Predictions of a model fitted to DFT for real and hypothetical materials (not calculations)

formula & symmetry & theory & ε$_2$^inter(1.5 eV) \\
\hline
Pd$_6$NbSb & P4/mmm & ML-r2SCAN meta-GGA & 35.5 \\
Ti$_4$Au & P$\bar{4}$ & ML-r2SCAN meta-GGA & 34.9 \\